Estimates for ideal, clean interfaces

Crystal, Theory, Remark, Ideal work of separation [J m-2]
Fm-3m PbF2(111) on P-3m1 BaMg2Sb2(0001), estimated r2SCAN+rVV10, -, 0.9
TaB(001) deposited on LaS(100), estimated r2SCAN+rVV10, -, 2.54
monoclinic BiVO4(110) deposited on ZnV2O6(001), estimated r2SCAN+rVV10, -, 0.88
Ac(111) deposited on Ge(111), estimated r2SCAN+rVV10, this method failed a lab check: work of separation, 2.7
Im-3m Ra(100) on P4/mmm MnIr(110), estimated r2SCAN+rVV10, -, 1.88
I41md TaP(101) on Fm-3m YH2(111), estimated r2SCAN+rVV10, -, 2.55
P4/mmm TiAl(001) on Pa-3 RuTe2(110), estimated r2SCAN+rVV10, this method failed a lab check: work of separation, 3.41
Pmmn Ag3Sn(100) on Pm-3m FeRh(100), estimated r2SCAN+rVV10, -, 2.73
CuPd(110) on top of ZrO2-terminated BaZrO3(001), estimated r2SCAN+rVV10, this method failed a lab check: a work of adhesion's change between two substrates, 1.35
Pnnm FeP2(010) on Pnma BaCu2Se2(001), estimated r2SCAN+rVV10, -, 1.44
Au(110) deposited on CoSi(100), estimated r2SCAN+rVV10, -, 2.42
TiAl3(001) deposited on Nb3Sn(100), estimated r2SCAN+rVV10, -, 3.61
La(111) on top of LiF(001), estimated r2SCAN+rVV10, this method failed a lab check: a work of adhesion's change between two substrates, 0.3
TiW(111) [bcc (111)] deposited on Y2BiO2(103), estimated r2SCAN+rVV10, -, 2.12
MoN(11-20) deposited on BaMg2P2(0001), estimated r2SCAN+rVV10, this method failed a lab check: work of separation, 2.1
P4/mbm Mo3B2(100) on P63/mmc NbSe2(0001), estimated r2SCAN+rVV10, -, 2.55
TiRe(110) deposited on Zr2Se(100), estimated r2SCAN+rVV10, -, 2.9
Zr2Ni(110) deposited on VH2(111), estimated r2SCAN+rVV10, -, 3.08
I4/mmm NbGa3(101) on Im-3m Li(100), estimated r2SCAN+rVV10, -, 2.31
P63/mmc LiO(10-10) on R-3m Sb2Te2Se(0001), estimated r2SCAN+rVV10, -, 0.24
CoAsS(010) deposited on TiO2(112) [I41/amd], estimated r2SCAN+rVV10, -, 0.95
Pnma Ca2GeO4(100) on R-3m KErTe2(10-11), estimated r2SCAN+rVV10, -, 0.76
Sb2Te3(0001) deposited on Er2O2Se(0001), estimated r2SCAN+rVV10, -, 0.3
Mo2B(001) deposited on CoPt(001), estimated r2SCAN+rVV10, -, 5.68
RuAl(110) deposited on YFeO3(100), estimated r2SCAN+rVV10, this method failed a lab check: work of separation, 2.35
FeNi(001) deposited on ZrN(100), estimated r2SCAN+rVV10, -, 2.56
Y2BiO2(101) deposited on PbTe(110), estimated r2SCAN+rVV10, this method failed a lab check: work of separation, 0.74
Bi2SiO5(110) deposited on K3OI(100), estimated r2SCAN+rVV10, -, 1.27
Ru7B3(0001) deposited on Li3N(11-20), estimated r2SCAN+rVV10, this method failed a lab check: work of separation, 3.35
Pd7Se2(001) deposited on Na2S5(110), estimated r2SCAN+rVV10, this method failed a lab check: work of separation, 1.3
P-6m2 NbN(10-10) on Fm-3m LaMg3(100), estimated r2SCAN+rVV10, -, 2.44
BaMoO3(100) deposited on MgCN2(01-12), estimated r2SCAN+rVV10, this method failed a lab check: work of separation, 0.94